Surrogate-model predictions for materials that may not exist (not simulated directly)

ML-DFT (r2SCAN) run on Sr2SnS4 [Pnma, No. 62], neutral missing sulfur atom finished: ΔM_tot per vacancy = 0.002 Bohr magnetons